Within ML-r²SCAN+rVV10 with HSE06 band edges, P6_3/mmc BaAgP (11-20) with a P6_3/mmc Os (10-10) overlayer (remark: this method failed a lab check) is found to have a Schottky barrier Φp of 0.44 eV.
Within ML-r²SCAN+rVV10, monoclinic Y4SbAsS2 (space group P2/m, #10) is found to have a stiffness coefficient c13 of 56 GPa.
monoclinic TaSi2Sn4As2S3 (space group C2/m, #12) was studied in ML-r²SCAN+rVV10, where its resistivity scaling figure of merit ρλ for the best axis equals 23.0 ×10⁻¹⁶ Ω m².
Within ML-DFT (r2SCAN), Ca3Pd8Sn (space group R3m) is found to have an interband part of Im ε(ω) at a photon energy of 1 eV of 40.2.
Within ML-DFT (r2SCAN), YHf (space group Pm-3m) is found to have a reflection dip wavelength λ_dip of 517 nm.
Within ML-DFT (r2SCAN), tetragonal Ti2Ir2Cu intermetallic (space group P4_2/mnm, #136) is found to have an interband part of Im ε(ω) at a photon energy of 0.75 eV of 42.1.
Nb12WSn3 (space group Pmmm) was studied in ML-DFT (r2SCAN), where its real relative permittivity (n² − k²) at 633 nm equals -4.2.
Within ML-DFT (r2SCAN), trigonal Mg2TiON2(01-11) surface (space group P-3m1, #164) (from the bulk band edges) is found to have a conduction band minimum below the vacuum level of 2.92 eV.
Within ML-r²SCAN+rVV10 with HSE06 band edges, P63/mmc AgCoO2(0001) on P42/nmc Zn3P2(001) is found to have a conduction band offset (AgCoO2 relative to Zn3P2) of 0.58 eV.
orthorhombic BaCaBeBi2 intermetallic (space group Cmc2_1, #36) was studied in ML-r²SCAN+rVV10, where its interband part of Im ε(ω) at a photon energy of 2 eV equals 11.7.
Within ML-r²SCAN+SOC, monoclinic B6H16Cl4N2Pb (space group P2_1/c, #14) is found to have a coefficient α of the linear-in-k spin splitting in the conduction band of 0.0000 eV Å.
monoclinic Zn2Cr2O7 (zinc chromium oxide) (space group Cm, #8) was studied in ML-r²SCAN+U, where its largest atom-resolved magnetic moment equals 0.89 μB.
Within ML-DFT (r2SCAN), monoclinic Ba6Mg2Al3Ni2O9 (space group P2, #3) is found to have a density ρ of 5.14 g/cm3.
monoclinic RaMgI4 (radium magnesium iodide) (space group C2/m, #12) was studied in ML-r²SCAN+U+rVV10 shifted to the HSE06 gap, where its absorption coefficient at 589 nm from direct transitions equals 0.0 per μm.
Within ML-DFT (r2SCAN), Zn4V4Sn (space group C2/m) is found to have an atomic volume of 15.2 A^3/atom.
cubic Lu3InO (lutetium indium oxide) (space group Pm-3m, #221) was studied in ML-DFT (r2SCAN), where its reflection dip wavelength λ_dip equals 512 nm.
Within ML-DFT (r2SCAN), orthorhombic Ta4Ti3Be intermetallic (space group Pmmm, #47) is found to have an interband part of Im ε(ω) at a photon energy of 0.5 eV of 101.
La2Tc3Al (space group Pmc21) was studied in ML-DFT (r2SCAN), where its C_abs/V of a small sphere in water (400–700 nm) equals 10.8 μm²/μm³.
Within ML-r²SCAN with HSE06 band edges, S on As's site in Zn2AlAsSe2 (space group Cmc21) (remark: further charges may be stable) is found to have a (+/0) charge transition level below the CBM of 0.04 eV.
Within ML-DFT (r2SCAN), monoclinic CaPt2GeSe (space group P2_1/m, #11) is found to have a DOS at EF of 0.335 per eV per atom.
Within ML-r²SCAN+rVV10, R-3c InF3 (01-12) grown on Cmcm SrSn (010) is found to have a shortest nearest-neighbour distance across the interface of 2.29 Å.
SrIn3SiAs (space group Cmcm) was studied in ML-DFT (r2SCAN), where its reflectivity at 450 nm equals 55.0 %.
Within ML-DFT (r2SCAN), rhombohedral Y16O15 (yttrium oxide) (space group R-3m, #166) is found to have an interband part of Im ε(ω) at a photon energy of 5 eV of 1.15.
the Au5Sn–AlN (000-1) interface was studied in ML-r²SCAN with HSE06 band edges (remark: this method failed a lab check), where its Schottky barrier Φp equals 2.12 eV.